Machine-learning estimates, not calculations

Pt₂Ge (101̄0) (P6̄2m) on a NaInSe₂ (112̄0) (R3̄m) substrate; ML-r2SCAN+rVV10 (remark: this method failed a lab check: work of separation); W_sep: 1.33 J/m²
Cmcm YGe3(010) on P63/mmc Ru(10-10); ML-r2SCAN+rVV10; W_sep: 4.71 J/m²
Ti₅Si₄ (001) (P4₁2₁2) on an Ag₃PS₄ (100) (Pmn2₁) substrate; ML-r2SCAN+rVV10 (remark: this method failed a lab check: work of separation); W_sep: 2.64 J/m²
Li (110)/RuB₂ (210); ML-r2SCAN+rVV10 (remark: this method has passed no lab check, and failed one on pairs that react); W_sep: 2.7 J/m²
LuRh₂ (111) (Fd3̄m) on an IrO₂ (100) (P4₂/mnm) substrate; ML-r2SCAN+rVV10; W_sep: 5.28 J/m²
W₂B (211) (I4/mcm) on a Na (110) (Im3̄m) substrate; ML-r2SCAN+rVV10; W_sep: 1.55 J/m²
V (110)/ZnF₂ (100); ML-r2SCAN+rVV10 (remark: this method has passed no lab check, and failed one on pairs that react); W_sep: 2.57 J/m²
Fd-3m HfMo2(100) on Fm-3m YSe(100); ML-r2SCAN+rVV10; W_sep: 2.07 J/m²
Sc₅Si₃ (0001) (P6₃/mcm) on a Li (111) (Im3̄m) substrate; ML-r2SCAN+rVV10; W_sep: 1.84 J/m²
Al (110) (Fm3̄m) on a CdP₂ (100) (Pna2₁) substrate; ML-r2SCAN+rVV10 (remark: this method failed a lab check: work of separation); W_sep: 0.9 J/m²
Fm-3m Ni(111) on Cmcm BaPdS2(110); ML-r2SCAN+rVV10 (remark: this method failed a lab check: work of separation); W_sep: 1.68 J/m²
Au (001)/ZrSi₂ (001); ML-r2SCAN+rVV10 (remark: this method has passed no lab check, and failed one on pairs that react); W_sep: 2.68 J/m²
Ir (111) (Fm3̄m) on a HfO₂ (111) (P2₁/c) substrate; ML-r2SCAN+rVV10 (remark: this method failed a lab check: work of separation); W_sep: 1.44 J/m²
Re (0001) (P6₃/mmc) on a Nb₃S₄ (101̄0) (P6₃/m) substrate; ML-r2SCAN+rVV10; W_sep: 2.22 J/m²
CoSn₂ (110) (I4/mcm) on a ScRh₃ (100) (Pm3̄m) substrate; ML-r2SCAN+rVV10; W_sep: 3.45 J/m²
Pb (111) (Fm3̄m) on a CaAl₄O₇ (100) (C2/c) substrate; ML-r2SCAN+rVV10 (remark: this method failed a lab check: work of separation); W_sep: 0.44 J/m²